Estimates for ideal, clean interfaces

When I-42d CuInSe2(110) grown on Pna2_1 BiInO3(010) is calculated with estimated r2SCAN+rVV10, the work of separation is 1.07 J/m².
When Fm-3m Cu(111) grown on P6/mmm TiB2(0001) is calculated with estimated r2SCAN+rVV10, the work of separation is 4.5 J/m².
When I4_1/amd Sn(100) grown on P-62m Pd2Si(10-10) is calculated with estimated r2SCAN+rVV10, the work of separation is 2.03 J/m².
When the V(110)/B-terminated VB2(0001) interface is calculated with estimated r2SCAN+rVV10 (remark: this method has passed no lab check, and failed one on pairs that react), the work of separation is 6.68 J/m².